A fitted model's guesses for real and hypothetical materials (not simulated directly):

a-Si0.77H0.23 (density 2.107 g/cm³) | ML-r2SCAN+rVV10 (remark: a learned potential made the glass) | elastic modulus (E) 86 GPa
B19Fe71Ta10 metallic glass | ML-r²SCAN (remark: a learned potential made the glass; the modulus is about 15% above a fully relaxed glass's) | elastic modulus (E) 173 GPa
a-Zr0.72Hf0.16Al0.08Si0.04O1.96 | ML-r2SCAN+rVV10 (remark: a learned potential made the glass) | elastic modulus (E) 140 GPa
a-Hf0.54Al0.29La0.17O1.77 | ML-r2SCAN+rVV10 (remark: a learned potential made the glass) | elastic modulus (E) 131 GPa
a-Ti0.52La0.27Zr0.13Hf0.08O1.865 | ML-r2SCAN+rVV10 (remark: a learned potential made the glass) | elastic modulus (E) 111 GPa
a-As4Ge18Se55Te23 | ML-r2SCAN+rVV10 (remark: a learned potential made the glass) | elastic modulus (E) 15.1 GPa
a-W0.93In0.07O2.895 | ML-r2SCAN+rVV10 (remark: a learned potential made the glass) | elastic modulus (E) 39.1 GPa
a-Si0.81Ge0.19OxNy (N/(N+O) = 0.35) | ML-r2SCAN+rVV10 (remark: a learned potential made the glass) | elastic modulus (E) 116 GPa
a-Si0.81C0.03N0.16 (density 2.309 g/cm³) | ML-r2SCAN+rVV10 (remark: a learned potential made the glass) | elastic modulus (E) 125 GPa
a-Zr0.66La0.16Lu0.09Ba0.09O1.785 | ML-r2SCAN+rVV10 (remark: a learned potential made the glass) | elastic modulus (E) 109 GPa
a-Si0.57Y0.26Sr0.17O1.7 | ML-r2SCAN+rVV10 (remark: a learned potential made the glass) | elastic modulus (E) 77 GPa
a-Ti0.78Sc0.22O1.89 | ML-r2SCAN+rVV10 (remark: a learned potential made the glass) | elastic modulus (E) 127 GPa
a-B31S36Sb33 | ML-r2SCAN+rVV10 (remark: a learned potential made the glass) | elastic modulus (E) 35.4 GPa
a-Si0.88Hf0.12O2 | ML-r2SCAN+rVV10 (remark: a learned potential made the glass) | elastic modulus (E) 69 GPa
amorphous Mg65Si35 oxynitride with 48% N | ML-r2SCAN+rVV10 (remark: a learned potential made the glass) | elastic modulus (E) 147 GPa
a-Sn0.52Zn0.19Mg0.18In0.11O1.575 | ML-r2SCAN+rVV10 (remark: a learned potential made the glass) | elastic modulus (E) 122 GPa